Estimated by a model fitted to DFT

cubic V3Sb(100) grown on tetragonal Fe2B(001); surrogate r2SCAN+rVV10; work of separation (WoS): 4.92 J/m²
tetragonal CuAu(001) grown on TiSi2(010) (Cmcm); surrogate r2SCAN+rVV10; work of separation (WoS): 3.6 J/m²
Pm-3m FeCo(110) on Pnma SrZrO3(001); surrogate r2SCAN+rVV10 (remark: this method failed a lab check: work of separation); work of separation (WoS): 1.65 J/m²
hexagonal Hf(0001) grown on SiO2(101) (P4_12_12); surrogate r2SCAN+rVV10 (remark: this method failed a lab check: work of separation); work of separation (WoS): 3.02 J/m²
Chevrel-phase Mo3Te4(10-11) grown on α-MoB(001); surrogate r2SCAN+rVV10; work of separation (WoS): 1.36 J/m²
Fm-3m ScB12(111) on Fm-3m Ni(110); surrogate r2SCAN+rVV10; work of separation (WoS): 5.06 J/m²
α-Al(110) grown on hexagonal NbN(10-10); surrogate r2SCAN+rVV10; work of separation (WoS): 2.45 J/m²
L10 MnPt(001) grown on cubic BaS(100); surrogate r2SCAN+rVV10 (remark: this method failed a lab check: work of separation); work of separation (WoS): 1.04 J/m²
cubic BaF2(110) grown on orthorhombic SiSe2(010); surrogate r2SCAN+rVV10; work of separation (WoS): 0.18 J/m²
orthorhombic Co2Si(001) grown on rhombohedral Sb(0001); surrogate r2SCAN+rVV10; work of separation (WoS): 1.79 J/m²
cubic Ir(100) grown on orthorhombic CaBr2(100); surrogate r2SCAN+rVV10 (remark: this method failed a lab check: work of separation); work of separation (WoS): 0.86 J/m²
Fm-3m TiC(100) on Pm-3m TbMg(100); surrogate r2SCAN+rVV10; work of separation (WoS): 2.39 J/m²
hexagonal C(0001) grown on rhombohedral Bi4Te3(10-14); surrogate r2SCAN+rVV10 (remark: this method failed a lab check: work of separation); work of separation (WoS): 0.26 J/m²
Ti-ended Ti5Si3(0001)/CoAl(110) interface; surrogate r2SCAN+rVV10 (remark: this method has passed no lab check, and failed one on pairs that react); interfacial cleavage energy: 3.12 J/m²
Pnma IrSi(011) on Pnnm FeP2(010); surrogate r2SCAN+rVV10 (remark: this method failed a lab check: work of separation); work of separation (WoS): 2.44 J/m²
anti-ThCr2Si2-type La2BiO2(101) grown on monoclinic CuAl(10-1); surrogate r2SCAN+rVV10; work of separation (WoS): 1.44 J/m²